A fitted model's guesses for known or invented materials (not simulated directly).

CaFeO(AsO4) (P212121)
functional: ML-r²SCAN+U
remark: without LO-TO splitting
highest zone-center phonon: 895 cm-1

amorphous Si84Al10Ni6 oxide
functional: ML-r²SCAN+rVV10
remark: a learned potential made the glass
density: 2.34 g/cm³

AlB2-type yttrium disilicide (11-20)/cubic lanthanum hafnate (110) interface
functional: ML-r²SCAN+rVV10 with HSE06 band edges
remark: this method failed a lab check
electron barrier: 1.73 eV

Ru2CoTa (Fm-3m, No. 225)
functional: ML-r²SCAN
bulk modulus: 257 GPa

Gd9Ga3Si3Ge2 (Fm-3m)
functional: ML-r²SCAN
estimated band gap: 0.00 eV

45TiO2·33GeO2·11TeO2·11SiO2 glass
functional: ML-r²SCAN+rVV10
remark: a learned potential made the glass
formation energy: -2.49 eV/atom

Pd32InMg7 (I4/m, No. 87)
functional: ML-r²SCAN
bulk modulus: 154 GPa

Ag3CrSe4 (P-43m)
functional: ML-HSE
estimated band gap: 0.00 eV

palladium monosilicide on top of gallium nitride (000-1)
functional: ML-r²SCAN
interface energy: 1.17 J/m²

CaS2 (calcium disulphide) (C2/c, No. 15), H interstitial
functional: ML-r²SCAN with HSE06 band edges
remark: further charges may be stable
transition level above valence band (0/-1): 1.18 eV

monolayer SnS2 on HfSiS
functional: ML-r²SCAN+rVV10
unrelaxed work of separation: 0.24 J/m²

VBiAgO5 (C2/c, No. 15)
functional: ML-r²SCAN
remark: without LO-TO splitting
highest zone-center phonon: 824 cm-1